{"formula": "AgCr2Ta10Te12", "sg": "Pbam", "xc": "ML-r²SCAN+rVV10", "average speed of sound [km s⁻¹]": 1.7}
{"formula": "Hf3CN2", "sg": "P3m1", "xc": "ML-r2SCAN", "average speed of sound [km s⁻¹]": 4.1}
{"formula": "Ru3La2Ge5", "sg": "Ibam", "xc": "ML-r2SCAN", "average speed of sound [km s⁻¹]": 3.3}
{"formula": "Ti3GeRu4", "sg": "P2", "xc": "ML-r2SCAN", "average speed of sound [km s⁻¹]": 4.1}